Estimated by a model fitted to DFT

- beta-Ga2O3 [C2/m], complex of germanium on the gallium site and a copper interstitial: ML-predicted HSE06 binding energy for Ge_Ga(+1) + Cu_i(-1) → Ge_Ga–Cu_i(0) 0.73 eV
- bixbyite In2O3, W on In's site next to interstitial K: surrogate HSE06 binding energy evaluated at the host's own trapped hole's level -1.01 eV